All results below come from a machine-learned surrogate that estimates what the named method would give; none is a calculation or measurement. Some random noise has been added.

We report the surrogate HSE06 binding energy (cost of moving the two defects far apart, all species neutral) for a complex of one Cr atom in an interstitial position and the N interstitial at nearest-neighbour separation in SiGe (F-43m) as 1.61 eV.
Within surrogate HSE06, the binding energy (drop in energy from two distant neutral defects to one neutral pair) for a complex of the Hf_Si substitutional defect and the Nb_i defect at nearest-neighbour separation in 3C-SiC comes to about 0.19 eV.
If surrogate r2SCAN+rVV10 is used for Fe2P-type Pd2Si(11-21) covered first with C at an areal density of 7.5 nm^-2 and then with Ag(111) (remark: this method has passed no lab check, and failed one on pairs that react), the resulting relaxed separation energy per unit area is about 1.7 J/m2.
With exchange and correlation described by surrogate r2SCAN, the segregation energy (minimum dopant energy over interface sites minus its energy within the semiconductor) for the In_Si substitutional defect located at the SiGe(001)/Sr5Si3 (relaxed from COD 8101453) boundary (remark: an idealized interface) is about -1.4 eV.
For the total binding energy for a vacant site bordered by one As and two Te in substitutional positions in Si (remark: all defects neutral), the surrogate HSE06 value is about 7.3 eV.
In the surrogate HSE06 description of substitutional Te on the O site with an extra Ag atom between lattice sites as its nearest neighbour in CeO2 (Fm-3m) (remark: all defects neutral), the defect-defect binding energy is 0.0 eV.
As for Sn on the Si sublattice at an interface site in the V (bcc)/Si(110) stack (remark: an idealized interface), the interfacial dopant segregation energy with surrogate r2SCAN comes out at 0.0 eV.
In this work, the segregation energy (minimum dopant energy over interface sites minus its energy within the semiconductor) for an interstitial Cl atom at the amorphous Zr0.9Y0.1O1.95/Si(001) interface (remark: an idealized interface; a learned potential made the glass) at the surrogate r2SCAN level is -2.6 eV.
Our surrogate r2SCAN estimate of the best-site segregation energy (interface minus semiconductor interior) for interstitial Zn sitting between the amorphous Sc0.6La0.4O1.5 film and the Si(001) surface (remark: an idealized interface; a learned potential made the glass) is -2.8 eV.
Within the surrogate HSE06 approximation, the attachment energy (one extra neutral interstitial joining a neutral cluster, positive if bound) for one Li atom in an interstitial position held at the vacancy-dopant cluster InV in Si (Fd-3m) takes the value 1.7 eV.
Our surrogate r2SCAN estimate of the work of separation after relaxation for Ag(111) on pseudobrookite-type Ta3N5(110) with 0.62 ML of N where the two meet (remark: not checked against measurements) is 0.01 J/m2.
Surrogate r2SCAN+rVV10 film-substrate work of separation (including relaxation, with the impurity remaining on the surface where it is more stable) for fluorite-type ThO2(111) covered first with S at a dose of 9.2e14 cm^-2 and then with Rh(111) (remark: this method failed a lab check: a work of adhesion's change between two substrates): 0.4 J/m².
